Throughout this document, values are a machine-learned model's estimates of what the named functional would produce, not calculations or measurements. Some random noise has been added.

For a system consisting of Zn on the Al sublattice in the first coordination shell of the H_i defect in zinc-blende AlAs, the ML-predicted HSE06 pair binding energy (neutral charge states, negative if unbound) is 2.7 eV.
The work of adhesion (energy per area to part the interface into relaxed surfaces, leaving the impurity where the energy is lower) that ML-predicted r2SCAN assigns to a layer of Ir(111) on a substrate of rhombohedral MoB2-type MoB2(01-12) with Cl at a coverage of 2/3 ML sandwiched between them (remark: not checked against measurements) is 0.5 J/m2.
The ML-predicted r2SCAN functional places the work of separation (relaxed separated slabs minus the joined interface, per unit area, with the impurity on its preferred side) for the Cu(111)/Sc-ended ScB2(0001) (aluminium diboride structure) interface with Mn at 2.6 atoms per nm² (remark: not checked against measurements) at 3.4 J/m2.
With exchange and correlation described by ML-predicted HSE06, the binding energy (cost of moving the two defects far apart, all species neutral) for C substituting for O adjacent to interstitial Cl in GeO2 (P3121) is 3.8 eV.
For C substituting for Si at the plane of contact between amorphous B0.9Hf0.1O1.55 and Si(001) (remark: an idealized interface; a learned potential made the glass), the dopant segregation energy at the ML-predicted r2SCAN level of theory is about -1.2 eV.
ML-predicted HSE06 total association energy (energy released when the vacancy and all dopants come together, all species neutral) for the vacancy-centred BAs2V cluster in Si (Fd-3m): 4.28 eV.
For substitutional B on the Ge site at the junction of Sb and Ge(001) (remark: an idealized interface), the ML-predicted r2SCAN minimum segregation energy (interface minus semiconductor interior, at the most favourable site) is -0.9 eV.
The binding energy (neutral pair relative to its separate neutral parts, positive if bound) for a complex of one Co atom in an interstitial position and an extra N atom between lattice sites at nearest-neighbour separation in wurtzite GaN, according to ML-predicted HSE06, is 3.4 eV.
According to ML-predicted r2SCAN+rVV10, the relaxed separation work (lower of the values for leaving the impurity on the film or on the substrate) for In(101) on TaN(110) (rock salt structure) with B at 1.09 monolayer coverage where the two meet (remark: this method has passed no lab check, and failed one on pairs that react) equals 1.6 J/m².
ML-predicted HSE06 predicts the binding energy for interstitial Ni paired with the Fe interstitial at nearest-neighbour distance in diamond (remark: all defects neutral) to be 4.19 eV.
Note on interstitial Cu and Ag occupying one Sc site in adjacent positions in the Sc2O3 lattice (remark: all defects neutral): binding energy with ML-predicted HSE06 is 5.78 eV.
With exchange and correlation described by ML-predicted r2SCAN+rVV10, the relaxed separation work for an interface holding 5.5e14 Al atoms per square centimetre between Cu(001) and HfO2(110) (polar orthorhombic hafnia structure) (remark: this method failed a lab check: a work of adhesion's change between two substrates) is 2.96 J/m2.
We consider the MgS3V complex in Ge, for which the ML-predicted HSE06 vacancy-dopant cluster binding energy (amount by which the neutral cluster lies below all its isolated neutral parts) is 7.8 eV.
For a vacancy with two As on neighbouring lattice sites in silicon after capturing one Ru atom in an interstitial position, the interstitial trapping energy (energy before capture minus energy after, neutral charge states throughout) at the ML-predicted HSE06 level of theory is about 2.89 eV.
